{"compound": "two-layer PbAs2Se4", "method": "ML-r²SCAN+rVV10", "remark": "this method failed a lab check", "work of separation [J/m^2]": 0.323}
{"compound": "In5Se6", "space_group": "C2/m, monoclinic", "method": "ML-r²SCAN+rVV10", "bulk modulus K [GPa]": 54}
{"compound": "C14H13AgClLa5O4", "space_group": "P2_1/m, monoclinic", "method": "ML-r²SCAN+rVV10", "effective hole mass [m₀]": 2.61}
{"compound": "crystalline Zr3WC4/a-Al2O3 interface", "method": "ML-r2SCAN", "remark": "a learned potential made the glass; this method failed a lab check", "eWF [eV]": 3.83}
{"compound": "(001) HgSiBi2 surface", "space_group": "P-4m2, tetragonal", "method": "ML-r²SCAN+rVV10", "vacuum work function [eV]": 4.17}
{"compound": "Pd4TaCo", "space_group": "Pm", "method": "ML-r2SCAN", "plasma energy ħω_p [eV]": 3.03}
{"compound": "melt-quenched amorphous AlPSe (atomic ratio Al:P:Se = 26:16:58)", "method": "ML-r2SCAN", "remark": "a learned potential made the glass", "static relative permittivity εr": 9.3}
{"compound": "(120) GeV2MoO10 surface", "space_group": "P-1, triclinic", "method": "ML-r2SCAN", "IP [eV]": 8.44}
{"compound": "(001) AuAlWO6 surface", "space_group": "P4_2/nmc, tetragonal", "method": "ML-r2SCAN", "surface energy σ [J/m^2]": 0.88}
{"compound": "(100) Ba2AuSi2 surface", "space_group": "C2/m, monoclinic", "method": "ML-r2SCAN", "surface energy σ [J/m^2]": 0.57}
{"compound": "CdAl4As4Se", "space_group": "Imm2, orthorhombic", "system": "Sr at the Cd position, at the chemical potential limit most favorable to the defect", "method": "ML-r²SCAN with HSE06 band edges", "remark": "further charges may be stable", "formation energy for EF in the middle of the band gap [eV]": 1.69}
{"compound": "cobalt containing dissolved lithium at 400 kelvin", "method": "ML-r2SCAN", "Gibbs free energy of grain boundary segregation [eV]": -0.28}
{"compound": "Hf3Sr/a-Al2O3 interface", "method": "ML-r2SCAN", "remark": "a learned potential made the glass; this method failed a lab check", "eWF [eV]": 3.24}
{"compound": "melt-quenched amorphous Zr–La–Hf–Si–O (18.2 at.% Zr, 10.2 at.% La, 4.6 at.% Hf, 2.1 at.% Si and 65 at.% O)", "method": "ML-r2SCAN", "remark": "a learned potential made the glass", "static relative permittivity εr": 22.5}
{"compound": "K2MnC3O8", "space_group": "R3m, rhombohedral", "method": "ML-r²SCAN+U", "conduction-band effective mass [m₀]": 1.75}
{"compound": "dimolybdenum carbide (010) [Pbcn]/barium aluminate (0001) [P6_322] contact", "method": "ML-r²SCAN+rVV10 with HSE06 band edges", "remark": "this method failed a lab check", "ΦBn [eV]": 1.30}
{"compound": "Ba2Ra3Y5Mn4Cr6O40", "space_group": "P-1, triclinic", "method": "ML-r²SCAN+U", "estimated band gap Eg [eV]": 0.39}
{"compound": "film of silicon(100) [Fd-3m] on trinickel diselenide (01-12) [R32]", "method": "ML-r²SCAN+rVV10", "remark": "this method failed a lab check", "work of separation [J/m^2]": 1.95}
{"compound": "C4H5N3O5", "space_group": "Cmc2_1, orthorhombic", "system": "neutral O vacancy, O-rich chemical potentials", "method": "ML-r2SCAN", "defect formation energy [eV]": 2.13}
{"compound": "Ca(111) on Si3N4(10−10) (β-silicon nitride structure)", "method": "ML-r²SCAN+rVV10", "remark": "this method failed a lab check", "work of separation [J/m^2]": 2.71}
{"compound": "LuMoO4F", "space_group": "P2_1/c, monoclinic", "method": "ML-r2SCAN", "remark": "without LO-TO splitting", "highest Γ-point phonon frequency [cm^-1]": 976}
{"compound": "bilayer TaTcTe4", "method": "ML-r²SCAN+rVV10", "remark": "this method failed a lab check", "work of separation [J/m^2]": 0.346}
{"compound": "HgZn3S4", "space_group": "P63", "method": "ML-r²SCAN+rVV10", "estimated band gap Eg [eV]": 1.69}
{"compound": "Sr-terminated strontium zirconate (101) (orthorhombic perovskite structure)/aluminum(001) interface", "method": "ML-r²SCAN+rVV10", "remark": "this method failed a lab check", "work of separation [J/m^2]": 1.19}
{"compound": "Ra2CuTeO6", "space_group": "I4/mmm, tetragonal", "method": "ML-r2SCAN", "bulk modulus K [GPa]": 112}
{"compound": "melt-quenched amorphous Hf–Ta–Ca–O (19.1 at.% Hf, 8.5 at.% Ta, 6.5 at.% Ca and 65.9 at.% O)", "method": "ML-r2SCAN", "remark": "a learned potential made the glass", "static relative permittivity εr": 17.9}
{"compound": "melt-quenched amorphous Hf–Al–O–N (25.9 at.% Hf, 9.6 at.% Al, 61.3 at.% O and 3.2 at.% N)", "method": "ML-r²SCAN+rVV10", "remark": "a learned potential made the glass", "mass density [g/cm³]": 8.28}
{"compound": "TiCoPtC", "space_group": "P63mc", "system": "neutral C vacancy, C-rich", "method": "ML-PBEsol", "defect formation energy [eV]": 0.97}
{"compound": "ordered Sn0.5Ge0.5Te", "space_group": "Pm, monoclinic", "system": "In at the Sn position", "method": "an ML model of the study of a defect (r²SCAN+rVV10, against HSE06's band edges)", "remark": "further charges may be stable", "defect formation energy at mid-gap under the most favorable growth conditions [eV]": 0.10}
{"compound": "Mg2Al8GaSiNiGe", "space_group": "P4, tetragonal", "method": "ML-r²SCAN+U", "bulk modulus K [GPa]": 84}
{"compound": "Ga2HfO5", "space_group": "Cc, monoclinic", "system": "C at the O position", "method": "ML-DD-RSH-CAM", "remark": "further charges may be stable", "E(-1/0) - E_VBM [eV]": 4.17}
{"compound": "Dy12MnIn2Ni3Se2S10", "space_group": "R3m, rhombohedral", "method": "ML-r2SCAN", "plasma energy ħω_p [eV]": 1.69}